Estimates for ideal, clean interfaces

Task: estimate the ML-r2SCAN+rVV10 result for a film of bcc Ta(110) on cubic KZnF$_3$(110) (remark: this method failed a lab check: work of separation).
Answer: work of separation 1.6 J/m²

Q: What does ML-r2SCAN+rVV10 give for Pm-3m CsCl(100) on C2/c Ba2ZnO3(001)?
A: The work of separation is 0.6 J/m².

Task: estimate the ML-r2SCAN+rVV10 result for CuPd(110) on ZnWO4(010) (wolframite structure) (remark: this method failed a lab check: a work of adhesion's change between two substrates).
Answer: work of separation 0.9 J/m²

Q: What does ML-r2SCAN+rVV10 give for a film of monoclinic TaSb$_2$(001) on cubic CdTe(110) (remark: this method failed a lab check: work of separation)?
A: The work of separation is 1.1 J/m².

Task: estimate the ML-r2SCAN+rVV10 result for P63/mmc MnAs(10-10) on Fm-3m Pt(110).
Answer: work of separation 3.3 J/m²

Task: estimate the ML-r2SCAN+rVV10 result for I4/mmm Th2N2Te(101) on P-3m1 SrMg2Sb2(0001).
Answer: work of separation 0.9 J/m²

Q: What does ML-r2SCAN+rVV10 give for a film of cubic PrB$_6$(111) on orthorhombic V$_3$B$_4$(001)?
A: The work of separation is 3.3 J/m².

Q: What does ML-r2SCAN+rVV10 give for a film of D0a TaNi$_3$(100) on rhombohedral ZnGeO$_3$(0001) (remark: this method failed a lab check: work of separation)?
A: The work of separation is 1.8 J/m².

Q: What does ML-r2SCAN+rVV10 give for a film of cubic Ir(111) on cubic PdCu$_3$(100)?
A: The work of separation is 4.1 J/m².

Q: What does ML-r2SCAN+rVV10 give for I4/mcm Co2B(110) on Cmcm Nb2B3(010)?
A: The work of separation is 5 J/m².

Q: What does ML-r2SCAN+rVV10 give for Al$_3$Sc(111) deposited on Y$_2$Si$_2$O$_7$(111) (remark: this method failed a lab check: a work of adhesion's change between two substrates)?
A: The work of separation is 1 J/m².

Q: What does ML-r2SCAN+rVV10 give for a film of β-Mo$_2$N(100) on fluorite-type NiSi$_2$(110)?
A: The work of separation is 2.9 J/m².

Task: estimate the ML-r2SCAN+rVV10 result for a film of α-MoGe$_2$(100) on trigonal La$_2$O$_3$(0001) (remark: this method failed a lab check: work of separation).
Answer: work of separation 1 J/m²

Task: estimate the ML-r2SCAN+rVV10 result for a film of tetragonal NbAs(101) on bcc Mo(110).
Answer: work of separation 4.3 J/m²

Q: What does ML-r2SCAN+rVV10 give for Ru(0001) on LiYF4(101) (scheelite structure) (remark: this method failed a lab check: a work of adhesion's change between two substrates)?
A: The work of separation is 0.6 J/m².

Q: What does ML-r2SCAN+rVV10 give for a film of α-Po(100) on orthorhombic ZrSi(001)?
A: The work of separation is 1.3 J/m².

Task: estimate the ML-r2SCAN+rVV10 result for a film of cubic Ca(111) on trigonal Co$_2$AlSi$_2$(0001).
Answer: work of separation 3 J/m²

Q: What does ML-r2SCAN+rVV10 give for a film of hexagonal Ti(10$\bar{1}$1) on rock-salt MgO(100) (remark: this method failed a lab check: work of separation)?
A: The work of separation is 1.6 J/m².

Task: estimate the ML-r2SCAN+rVV10 result for a film of orthorhombic PdSe$_2$(001) on cubic ZrOS(100).
Answer: work of separation 0.9 J/m²

Task: estimate the ML-r2SCAN+rVV10 result for a film of fcc Co(110) on rhombohedral MoS$_2$(0001) (remark: this method failed a lab check: work of separation).
Answer: work of separation 1.3 J/m²

Q: What does ML-r2SCAN+rVV10 give for a film of CsCl-type PrCd(100) on hexagonal NiSb(10$\bar{1}$1)?
A: The work of separation is 3.1 J/m².

Q: What does ML-r2SCAN+rVV10 give for a film of hexagonal WC(11$\bar{2}$0) on pyroxene-type BiGaO$_3$(100) (remark: this method failed a lab check: work of separation)?
A: The work of separation is 2.7 J/m².

Q: What does ML-r2SCAN+rVV10 give for TiN(001) deposited on β-gallia-structured Ga$_2$O$_3$(010) (remark: this method failed a lab check: a work of adhesion's change between two substrates)?
A: The work of separation is 2 J/m².

Q: What does ML-r2SCAN+rVV10 give for a film of zircon-type HfSiO$_4$(100) on orthorhombic SiSe$_2$(100)?
A: The work of separation is 0.2 J/m².